Rough figures, taken from calculations and perturbed at random.

Estimated W_sep for a film of hexagonal VB2 (10-12) on chalcopyrite CuInTe2 (110) (remark: this method failed a lab check: work of separation) (approximate r²SCAN+rVV10): about 2.0 J/m2.
Using approximate PBE0, we find that the charge-state transition level (0/2-) referenced to the VBM for Si_Hf-Sr_Hf in ferroelectric orthorhombic HfO2 (remark: the host may rearrange around Si_Hf–Sr_Hf(0)) is about 2.4 eV.
[approximate DFT-r2SCAN] The 3D migration barrier for interstitial potassium diffusion in bixbyite In2O3 (q=+1) is about 2.0 eV.
The approximate r²SCAN+rVV10 with HSE06 band edges prediction for the ΔE_v (GeBi2Te4 relative to PbI2) of PbI2/GeBi2Te4 bilayer (remark: this method failed a lab check: barrier for holes) is about 1.45 eV.
Approximate DFT-HSE06 predicts the binding energy (Cl_Te[+] + Ga_Cd[+] -> (Cl_Te-Ga_Cd)[2+], > 0 is attractive) for Cl_Te-Ga_Cd in zinc-blende CdTe to be about -0.6 eV.
Q: What is the approximate DFT-HSE06 charge-state transition level (2+/+) referenced to the VBM for N_i-N_i in w-AlN? A: 2.2 eV.
Method: approximate HSE06 + SOC; property: ΔE_c (Hg0.5625Zn0.3125Cd0.125S relative to ZnS0.125Se0.875); structure: the ZnS1−xSex (x = 0.875)–Hg0.5625Zn0.3125Cd0.125S heterointerface, (001) orientation, at the in-plane lattice constant of GaAs; value: about -1.0 eV.
The per-defect segregation energy for a Σ = 5 (210) boundary in molybdenum containing oxygen in interstitial void 2, according to approximate r²SCAN (VASP, on a learned potential's structure, cutoff ev: 450, mesh ang: 32, semicore: True), is -2.23 eV.
Using approximate DFT-HSE06, we find that the 3D migration barrier for diffusion of the N_Si-V_Si complex in 3C-SiC (q=-1, unpaired electrons: 2) is about 6.45 eV.
If approximate r²SCAN with HSE06 band edges is used for YRh2 on top of Si (111) (remark: this method failed its lab check), the resulting φ_Bn is about 0.49 eV.
Q: What is the approximate r²SCAN+rVV10 W_sep for a film of sulvanite-type Cu3VSe4 (110) on rhombohedral BaTiO3 (11-20)? A: 0.7 J/m2.
Based on approximate r²SCAN with HSE06 band edges, the φ_Bp for Co3Hf on amorphous HfSiO4 (remark: a learned potential made the glass; doubtful) is estimated at 4.4 eV.
Approximate DFT-HSE06 predicts the charge-state transition level (0/-) under the CBM for C on Ga's site next to a vacancy of N in wurtzite GaN (P63mc) (remark: C_Ga–v_N can rearrange into a lower defect; at or just beyond a band edge in HSE06) to be 0.4 eV.
Method: approximate r²SCAN with HSE06 band edges; property: φ_Bp; structure: ScAl3 on Si(110) (remark: this method failed its lab check); value: about 0.82 eV.
